Rough figures, taken from calculations and perturbed at random.

Estimated separation work for CuPd(110)/WB(112) (approximate r2SCAN+rVV10): about 3.9 J/m².
Question: For a vacancy of O next to a vacancy of O in rutile GeO2 (P42/mnm), what is the metastable transition level ε(+3/+2) measured from the VBM in approximate r²SCAN? Answer: about -0.41 eV.
Note that the approximate HSE06 segregation energy from bulk Si for the Ge/Si(111) heterostructure with an interfacial Ge or Si atom replaced by Mg (1.95×10¹⁴/cm²) is about -1.0 eV.
Based on approximate HSE06, the migration barrier in all three dimensions for Mn hopping between interstitial positions in Si (silicon) (q=0, unpaired electrons: 3) (remark: The lowest form's or the saddle's largest moves, in the smaller cell and then in HSE06, add up to over 0.8 Å, so HSE06's value is less sure) is estimated at 0.84 eV.
In this work, the metastable transition level ε(0/−1) measured from the VBM for the (Al$_\text{Si}$ + P$_\text{Si}$) complex in sinoite (disilicon dinitride oxide) at the approximate r²SCAN level is 5.7 eV.
[approximate r2SCAN+rVV10 with HSE06 band edges] The valence band discontinuity ΔE$_{v}$ (positive if higher in Cu$_{2}$WS$_{4}$) for tetragonal Cu$_{2}$WS$_{4}$(001) on orthorhombic BaNb$_{2}$O$_{6}$(021) is about 1.0 eV.
At the approximate HSE06 level, the barrier to migration along the (0 0 1) plane for Cl migration by the vacancy mechanism in SnO (P4/nmm, tetragonal, on O's site, paired with a vacancy of O, charge +3) (remark: The lowest form's or the saddle's largest moves, in the smaller cell and then in HSE06, add up to over 0.8 Å, so HSE06's value is less sure) is about 0.54 eV.
According to approximate HSE06, the E$_{bind}$ for (Ti$_\text{Zr}$–V$_\text{O}$)′ from Ti$_\text{Zr}$′ + V$_\text{O}^{×}$ (positive means attraction) for the (Ti$_\text{Zr}$ + V$_\text{O}$) complex in baddeleyite (zirconium dioxide) equals about -0.2 eV.
In the case of Bi_As at the In$_{0.25}$Ga$_{0.75}$As/GaAs(001) interface (1.56×10¹⁴/cm²), the interface segregation energy with respect to a bulk-like site in GaAs from approximate r²SCAN is 0.03 eV.
In approximate r²SCAN, the grain boundary segregation free energy associated with S-doped Ti at 600 K is about -0.14 eV.
